Machine-learning estimates, not calculations

The (Lu_Hf + Cr_i) complex in monoclinic hafnium(IV) oxide (P2_1/c, #14) was studied in surrogate DFT-HSE06, where its pair binding energy (Lu_Hf⁻¹ + Cr_i⁺⁴ → (Lu_Hf-Cr_i)⁺³, positive means attraction) equals 1.19 eV.